| crystal | space group | theory | electronic density of states at the Fermi level N(E_F) [per eV per atom] |
|---|---|---|---|
| ScHf2TaC4 | P4/mmm | ML-r²SCAN | 0.12 |
| Si3AgAs4W | C2/m, No. 12 | ML-r²SCAN | 0.25 |
| Ir-Sn-Ga compound Ir4Sn3Ga | Pm, No. 6 | ML-r²SCAN | 0.38 |
| Mg9Zn7In6Pd3Au | Cmmm, No. 65 | ML-r²SCAN | 0.31 |
| La5Co2P | I4/mcm | ML-r²SCAN | 0.7 |
| Sc-Rh-In compound Sc4RhIn | Immm, No. 71 | ML-r²SCAN | 0.56 |
| Mg-Ni-Ir-Rh compound MgNi4Ir2Rh6 | P2_1/m, No. 11 | ML-r²SCAN | 1.0 |
| V2AsC MAX phase | - | ML-r²SCAN | 0.55 |
| zirconium silver silicide (ZrAg4Si12) | Im-3, No. 204 | ML-r²SCAN | 0.25 |
| lutetium rhodium boride (Lu2Rh12B7) | P-6, No. 174 | ML-r²SCAN | 0.44 |
| Sn-W-Ru compound Sn2W3Ru | R-3m, No. 166 | ML-r²SCAN | 0.54 |
| scandium hafnium yttrium nitride (Sc3Hf2YN6) | P4mm, No. 99 | ML-r²SCAN | 0.16 |
| Ti5Al6Ni2Ir10Pd | R-3m, No. 166 | ML-r²SCAN | 0.32 |
| ScTi2B | Cmmm | ML-r²SCAN | 0.8 |
| Mg2HfGa5 | I4/mmm | ML-r²SCAN | 0.36 |
| Nd-Mg-Zn compound NdMg2Zn | Fm-3m, No. 225 | ML-r²SCAN | 0.36 |
| lanthanum copper gallium germanide (LaCu2GaGe) | P4/nmm, No. 129 | ML-r²SCAN | 0.39 |
| Ta-Pd-Ni compound TaPdNi2 | P4/mmm, No. 123 | ML-r²SCAN | 0.7 |
| platinum selenide (Pt3Se2) | P-62m, No. 189 | ML-r²SCAN | 0.48 |
| ordered Zr0.5Ti1.5Cu | C2/m, No. 12 | ML-r²SCAN | 0.70 |
| Ce5AuSn4 | C2/m | ML-r²SCAN+rVV10 | 0.68 |
| Sr-Pd-Au compound SrPdAu4 | Cm, No. 8 | ML-r²SCAN | 0.26 |
| Sr-Ca-In-Ag compound Sr3Ca3In8Ag6 | P4/mmm, No. 123 | ML-r²SCAN | 0.47 |
| Ti3PdAg2 | P2221 | ML-r²SCAN | 0.70 |